Surrogate-model predictions

With ML-predicted r²SCAN+rVV10, we obtain for Im-3m Li(111) on P4/mmm TiAl(001) a work of separation (WoS) of 2.28 J m⁻².
Calculations on P-62m TaN(10-10) on Fm-3m ThP(100) with ML-predicted r²SCAN+rVV10 yield a work of separation (WoS) of 2.64 J m⁻².
Calculations on B2 VTc(111) on a cubic SrSe(100) substrate with ML-predicted r²SCAN+rVV10 (remark: this method failed a lab check: work of separation) yield a work of separation (WoS) of 1.26 J m⁻².
Calculations on rhombohedral KErS2(0001) on a hexagonal Al5C3N(0001) substrate with ML-predicted r²SCAN+rVV10 yield a work of separation (WoS) of 0.28 J m⁻².
With ML-predicted r²SCAN+rVV10, we obtain for cubic HoTe(100) on a cubic PbSe(100) substrate (remark: this method failed a lab check: work of separation) a work of separation (WoS) of 1.02 J m⁻².
With ML-predicted r²SCAN+rVV10, we obtain for tetragonal VNi3(001) on a cubic TaIr3(100) substrate a work of separation (WoS) of 5.8 J m⁻².
With ML-predicted r²SCAN+rVV10, we obtain for tetragonal TaO2(110) on a cubic TiW(110) [bcc (110)] substrate a work of separation (WoS) of 2.91 J m⁻².
With ML-predicted r²SCAN+rVV10, we obtain for L-Mg2NF(001) on a rhombohedral KDyS2(10-14) substrate a work of separation (WoS) of 1.05 J m⁻².
Calculations on hexagonal NbAu2(10-11) on a cubic AgSbF6(110) substrate with ML-predicted r²SCAN+rVV10 (remark: this method failed a lab check: work of separation) yield a work of separation (WoS) of 1.39 J m⁻².
With ML-predicted r²SCAN+rVV10, we obtain for Pnma MoO3(100) on F-43m BeTe(110) a work of separation (WoS) of 0.79 J m⁻².
With ML-predicted r²SCAN+rVV10, we obtain for L12 HfIr3(111) on an orthorhombic PtF4(100) substrate (remark: this method failed a lab check: work of separation) a work of separation (WoS) of 2.64 J m⁻².
Calculations on R-3m BaGeF6(01-12) on I41/amd YVO4(100) with ML-predicted r²SCAN+rVV10 yield a work of separation (WoS) of 0.47 J m⁻².
With ML-predicted r²SCAN+rVV10, we obtain for Pm-3m NiAl(110) on P4/mmm MnAl(001) a work of separation (WoS) of 3.44 J m⁻².
Calculations on Pm-3m TiIr3(111) on P-31m Ta2N(0001) with ML-predicted r²SCAN+rVV10 yield a work of separation (WoS) of 6.23 J m⁻².
With ML-predicted r²SCAN+rVV10, we obtain for C15 HfMo2(100) on an antifluorite Ir2P(110) substrate a work of separation (WoS) of 5.13 J m⁻².
With ML-predicted r²SCAN+rVV10, we obtain for cubic HoTl(100) on a rhombohedral KLaO2(0001) substrate (remark: this method failed a lab check: work of separation) a work of separation (WoS) of 0.43 J m⁻².
Calculations on Pm-3m RuAl(100) on Cmcm Zr3AlN(001) with ML-predicted r²SCAN+rVV10 yield a work of separation (WoS) of 5.61 J m⁻².
Calculations on 4H SiC(11-20) on C2/c Ta2O5(100) with ML-predicted r²SCAN+rVV10 yield a work of separation (WoS) of 2.34 J m⁻².
Calculations on hcp Os(10-10) on a hexagonal Zn(0001) substrate with ML-predicted r²SCAN+rVV10 yield a work of separation (WoS) of 3.84 J m⁻².
Calculations on cubic LaMg2(110) on a delafossite PtCoO2(01-12) substrate with ML-predicted r²SCAN+rVV10 yield a work of separation (WoS) of 3.11 J m⁻².
With ML-predicted r²SCAN+rVV10, we obtain for hexagonal Pt2Si3(0001) on a hexagonal Co(0001) substrate a work of separation (WoS) of 3.77 J m⁻².
With ML-predicted r²SCAN+rVV10, we obtain for P42/mnm MgF2(101) on R-3m B6O(10-11) a work of separation (WoS) of 1.96 J m⁻².
Calculations on Cd(0001) deposited on β-silicon nitride-type Si3N4(0001) with ML-predicted r²SCAN+rVV10 (remark: this method failed its lab check) yield an interfacial cleavage energy of 0.94 J m⁻².
With ML-predicted r²SCAN+rVV10, we obtain for bcc W(110) on an orthorhombic Pd7Se4(110) substrate a work of separation (WoS) of 3.83 J m⁻².